Estimated by a model fitted to DFT

Formula	Functional	Remark	Work per unit area to separate the interface into two free surfaces [J/m^2]
Cd(10-11)/Zr3O(10-11)	estimated r2SCAN+rVV10	-	2.5
WB(112)/AgScO2(01-12)	estimated r2SCAN+rVV10	this method failed a lab check: work of separation	1.6
Pnma Cr3C(010) on Cmcm SnSe(010)	estimated r2SCAN+rVV10	this method failed a lab check: work of separation	2.6
Bi(01-12)/BaF2(111)	estimated r2SCAN+rVV10	this method failed a lab check: work of separation	0.2
R-3m Ti8C5(01-12) on P4/nmm BiOF(001)	estimated r2SCAN+rVV10	this method failed a lab check: work of separation	2.1
Al(110)/Zr3O(10-11)	estimated r2SCAN+rVV10	-	3.1
LiPd(10-10)/Nb3Se4(10-10)	estimated r2SCAN+rVV10	-	1.7
Pd4Se(001)/HfSiS(001)	estimated r2SCAN+rVV10	-	1.6
Pd7Se2(001)/Ag2SO4(011)	estimated r2SCAN+rVV10	this method failed a lab check: work of separation	1.3
Pmmn Ag3Sn(001) on Pm-3m MgPd(111)	estimated r2SCAN+rVV10	-	2.4
P6/mmm YCo5(0001) on Pm-3m Ni3Ge(100)	estimated r2SCAN+rVV10	-	4.5
P63mc GaN(10-10) on P2/c ScNbO4(010)	estimated r2SCAN+rVV10	-	1.8